Output of a DFT surrogate for possibly hypothetical materials (not calculations):

Formula	Space group	Method	Effective mass of holes in the c direction [mₑ]
RbAgPb2Cl6	R3	ML-r2SCAN+rVV10	1.66